Estimated by a model fitted to DFT

tetragonal PtS(100)/trigonal Pd3P2S8(0001) junction; ML-r2SCAN+rVV10; separation work 0.56 J m-2